Estimates, from a fitted model

Columns: ML-estimated energy gap [eV]; ML-estimated formation enthalpy [eV/atom]
TlBi0.8Ho0.2Te2 is 0.23 -0.39
Ag1.84Na0.16HgI4 is 2.33 -0.39
Ba9Zr3Sn2Te19 is 0.59 -1.44
Ca0.4Sm1.6CoO4 is 2.27 -2.97
RbTaSe6 is 1.50 -0.71
Ca0.95La0.05TiO3 is 3.34 -3.46
RbAgSe [P4/nmm] is 1.39 -0.78
Sr1.8Ca1.2GaAs3 is 0.98 -1.12
Sr3V2(SeO4)4 is 2.74 -2.04
Cs2ZnSi3S8 is 4.23 -1.17
LiTiCoO4 is 2.01 -2.44
Sn0.37Pb2.63O4 is 2.51 -1.23
Li0.9Na0.1MgN is 3.20 -0.79
HfLu2SnO7 is 4.83 -3.33
SmN0.9As0.1 [Fm-3m] is 1.07 -1.68
EuCe0.06Zr0.94S3 is 1.15 -2.10
Cr2RhSe3 is 0.73 -0.63
YCo7O12 is 0.75 -1.59
Ba0.54Sr0.46Si2 is 1.20 -0.46
Fe2GeO5 is 2.40 -1.77
CsDy2Br7 is 4.92 -2.18
Ga0.96B0.04S is 2.61 -1.03
CdHg3S4 is 1.09 -0.36
SrZnGeSe4 [Ama2] is 2.47 -1.06
AgMg2GaS4 is 3.23 -1.16
Na2AgCrBr6 is 1.77 -1.21
CsSm(PS3)2 is 3.02 -1.20
Sm3CuGeO7 is 3.08 -2.97
CsSn3 [I-4m2] is 0.54 -0.26
Bi0.7Sb1.3Se2.73S0.27 is 0.95 -0.27
SrHf0.41Ti0.59O3 is 3.38 -3.56
Li1.88Na0.12B4O7 is 6.79 -2.66